Estimates, from a fitted model

Columns: ML-estimated Debye temperature [kelvins]; ML-estimated melting temperature [kelvin]
Pr(Al3Zn)4, 431, 1123
N3SrZn, 375, 1158
Ce0.52Nd0.48MgGe, 294, 1605
Br2Ru, 160, 835
Tb2Ni1.78Sb0.15In0.85, 257, 1357
Cl2Nb2Re, 234, 1434
LaAl2Pt5, 268, 1849
NbCrAs, 400, 1884
PtS6Ti3, 326, 1430
CrAs2, 431, 1324
B3CeNi, 529, 1975
Ca2PdSi3, 384, 1472
Cd4S6Sn, 222, 1258
RuV3, 498, 2064
SrFe4In3 (Pnma), 265, 1276
EuRh5Sn4 (#160), 267, 1659
Sc0.96Y0.04 (#229), 339, 1681
CeGa20Mo4, 296, 1087
Cd4La3Pt4, 190, 1442
Bi8Mn4Nd, 161, 958
Cs0.94Cu0.06Ni2Se2, 160, 1178
Cs2LuPd4, 139, 1104
Rh3Sb7, 295, 1364
Cs5O3, 114, 816